Output of a DFT surrogate for materials that may not exist

ML-r2SCAN meta-GGA predicts that tetragonal Ag<sub>6</sub>AlScY<sub>11</sub> in P4/mbm has a heat of formation of -0.23 eV atom⁻¹.

ML-r2SCAN meta-GGA gives La2Zn4GeGa3 in P-4m2 a heat of formation of -0.55 eV atom⁻¹.